Surrogate-model predictions

With surrogate HSE06, we obtain for a Ti–Y defect pair (Ti_Ga–Y_Ga) in beta-gallia an association energy (Ti_Ga[0] + Y_Ga[0] → (Ti_Ga–Y_Ga)[0], energy cost of separating the pair) of 0.04 eV. Calculations on Be on Si's site next to interstitial Fe in α-quartz SiO2 (P3221) with ML-predicted HSE06 yield an association energy (Be_Si[-] + Fe_i[+] → (Be_Si–Fe_i)[0], energy cost of separating the pair) of 3.49 eV. Calculations on a Fe–C defect pair (Fe_Al–C_i) in wurtzite aluminum nitride (P63mc, no. 186) with ML-predicted HSE06 yield an association energy (neutral defects, energy cost of separating the pair) of 1.06 eV. Calculations on As on O's site next to Si on Hf's site in HfO2 (Pca21) with ML-HSE06 yield an association energy (As_O[5+] + Si_Hf[0] → (As_O–Si_Hf)[5+], energy cost of separating the pair) of 3.05 eV. With ML-predicted HSE06, we obtain for a Mn–Cu defect pair (Mn_Ga–Cu_i) in wurtzite gallium(III) nitride an association energy (Mn_Ga[-] + Cu_i[+] → (Mn_Ga–Cu_i)[0], energy cost of separating the pair) of 1.06 eV. Calculations on a F–Fe defect pair (F_i–Fe_i) in monoclinic zirconium oxide with ML-estimated HSE06 yield an association energy (F_i[-] + Fe_i[+] → (F_i–Fe_i)[0], energy cost of separating the pair) of 0.46 eV. With surrogate HSE06, we obtain for a Sb–Li defect pair (Sb_C–Li_i) in 4H-silicon carbide (P63mc, no. 186) an association energy (neutral defects, energy cost of separating the pair) of 1.27 eV. Calculations on S on Si's site next to interstitial F in diamond cubic Si (Fd-3m) with surrogate HSE06 yield an association energy (neutral defects, energy cost of separating the pair) of 1.86 eV. Calculations on N on O's site next to a vacancy of Hf in HfZrO4 (Pc) (an ordered alloy) with ML-HSE06 yield an association energy (N_O[3+] + Va_Hf[0] → (N_O–Va_Hf)[3+], energy cost of separating the pair) of 5.52 eV. Calculations on N on O's site next to interstitial Cr in bixbyite In2O3 (Ia-3) with ML-HSE06 yield an association energy (N_O[2+] + Cr_i[3+] → (N_O–Cr_i)[5+], energy cost of separating the pair) of -1.17 eV. With ML-HSE06, we obtain for Mo on In's site next to N on P's site in zinc-blende InP (F-43m) an association energy (Mo_In[0] + N_P[0] → (Mo_In–N_P)[0], energy cost of separating the pair) of 0.4 eV. Calculations on a Si–Cu defect pair (Si_Al–Cu_i) in corundum (aluminium oxide) with surrogate HSE06 yield an association energy (Si_Al[+] + Cu_i[+] → (Si_Al–Cu_i)[2+], energy cost of separating the pair) of -0.18 eV. With ML-HSE06, we obtain for interstitial Co next to interstitial vanadium (V, which isn't a vacancy) in ZnTe (F-43m) an association energy (Co_i[+] + vanadium_i[+] → (Co_i–vanadium_i)[2+], energy cost of separating the pair) of 0 eV. With ML-HSE06, we obtain for O on Mg's site next to Sc on Mg's site in MgO (Fm-3m) an association energy (O_Mg[2-] + Sc_Mg[+] → (O_Mg–Sc_Mg)[-], energy cost of separating the pair) of 1.6 eV.